Rough figures, taken from calculations and perturbed at random

When a scandium–yttrium defect pair (ScHf–YHf) in monoclinic HfO2 is calculated with approximate HSE, the trap level Et − Ev (0/2-) is 1.46 eV.